# Values estimated by a neural network for possibly hypothetical materials

crystal  method  Gibbs free energy of grain boundary segregation [eV]
Cu host with Be solute at T = 650 K  ML-DFT-r2SCAN  -0.40